Approximate values: calculated results with some random noise added.

As for the Si_{Hf}–F_{O} center in HZO (Pc, ordered alloy) (remark: some electrons of F_O–Si_Hf(-2) may be the host's own), the (−/2−) thermodynamic transition level above the valence band edge with approximate HSE06 comes out at about 5.19 eV.
Estimated (+/0) thermodynamic transition level above the valence band edge for the W_{Hf}–F_{O} center in HZO (Pc, ordered alloy) (approximate r²SCAN): 4.26 eV.
Approximate PBE0 puts the (−/3−) thermodynamic transition level above the valence band edge for O on N's site in β-Si3N4 (P63/m) (remark: the host may rearrange around O_N(-1); the host may rearrange around O_N(-3); some electrons of O_N(-3) may be the host's own) at about 6.1 eV.
Approximate r²SCAN puts the (0/2−) thermodynamic transition level above the valence band edge for the Hᵢ–P_{Te} center in zinc telluride (F4̄3m) at 1.37 eV.
We report the approximate PBE0 (2+/+) thermodynamic transition level above the valence band edge for Ge on Si's site next to Si on N's site in beta-Si3N4 (P63/m) (remark: Ge_Si–Si_N(+1) can rearrange into a lower defect; the host may rearrange around Ge_Si–Si_N(+1); Ge_Si–Si_N can rearrange into a lower defect) as about 1.9 eV.
Turning to the Hᵢ–P_{Si} center in β-silicon nitride, the approximate HSE06 (0/2−) thermodynamic transition level above the valence band edge amounts to 4.07 eV.
The short answer is that the approximate HSE06 (0/2−) thermodynamic transition level above the valence band edge for the Y_{Zr}–Sc_{Zr} center in m-zirconia (remark: the host may rearrange around Sc_Zr–Y_Zr(0)) is 1.3 eV.
In the case of La on Ca's site next to a vacancy of F in CaF2 (Fm-3m) (remark: La_Ca–v_F(+2) is lower with its parts further apart), the (2+/+) thermodynamic transition level above the valence band edge from approximate PBE0 is about 7.66 eV.
Evaluating the acceptor ionization energy (0/−) for N on B's site in h-BN (P63/mmc) (remark: the host may rearrange around N_B(-1)) with approximate HSE06 gives 5.41 eV.
In the case of the V_{In}–Al_{Ga} center in IGZO (P2/m, ordered alloy) (remark: the host may rearrange around Al_Ga–v_In(0); Al_Ga–v_In(-2) can rearrange into a lower defect; Al_Ga–v_In can rearrange into a lower defect), the (0/2−) thermodynamic transition level above the valence band edge from approximate PBE0 is 1.69 eV.
Here the (2+/+) thermodynamic transition level above the valence band edge for F on O's site next to N on O's site in θ-Al2O3 (C2/m) is given by approximate r²SCAN as 0.50 eV.
